Predictions of a model fitted to DFT for possibly hypothetical materials.

amorphous Zn60Ag21Hf12Sn7 oxide by ML-r2SCAN+rVV10 (remark: a learned potential made the glass) -> E 91 GPa
melt-quenched amorphous 43.5MgO–18.6In2O3–32.3SiO2–5.6Al2O3 (mol%) by ML-r2SCAN+rVV10 (remark: a learned potential made the glass) -> E 106 GPa
amorphous W44Sb29La15Ga12 oxide by ML-r2SCAN+rVV10 (remark: a learned potential made the glass) -> E 50.0 GPa
amorphous Ge35Si32S33 by ML-r2SCAN+rVV10 (remark: a learned potential made the glass) -> E 60 GPa
melt-quenched amorphous 25Y2O3–48.8ZnO–26.2SiO2 (mol%) by ML-r2SCAN+rVV10 (remark: a learned potential made the glass) -> E 97 GPa
amorphous W30Sn27Al23Zr20 oxide by ML-r2SCAN+rVV10 (remark: a learned potential made the glass) -> E 90 GPa
a-Co86Ta10Si4 by ML-r2SCAN meta-GGA (remark: a learned potential made the glass; the modulus is about 15% above a fully relaxed glass's) -> E 167 GPa
melt-quenched amorphous 77.3ZrO2–22.7Al2O3 (mol%) by ML-r2SCAN+rVV10 (remark: a learned potential made the glass) -> E 145 GPa